## tetragonal gallium tin sulfide Ga2SnS (I-42d, No. 122), temperature: 300
ML-r2SCAN+rVV10 results
κ_L (avg., isotopically pure, 300 K, r2SCAN-BTE): 7 W/m-K

## tetragonal silver cadmium indium sulfide AgCd2InS4 (I-42m, No. 121), substitutional Mg on the In site (Mg_In)
ML-hybrid DFT (HSE06) results
remark: further charges may be stable
E(0/+1) - E_VBM: 0.0 eV